Surrogate-model predictions

Co$_2$MnGa(111) [Fm-3m]/Ni$_3$B(001) [Pnma] interface by ML-estimated r2SCAN+rVV10 => ideal work of separation 4.9 J/m^2
Sb(0001) [R-3m]/Li$_3$P(10-10) [P6$_3$/mmc] interface by ML-estimated r2SCAN+rVV10 (remark: this method failed a lab check: work of separation) => ideal work of separation 0.41 J/m^2